Calculated results with some random noise added

[approximate HSE06] zinc-blende ZnSe, interstitially diffusing Cr in the +1 charge state, unpaired electrons: 5: diffusion barrier (in all three dimensions) = 0.58 eV
[approximate r2SCAN] quartz-type GeO2, 0 state of diffusing Pd interstitials: migration energy (along [0 0 1]) = 0.11 eV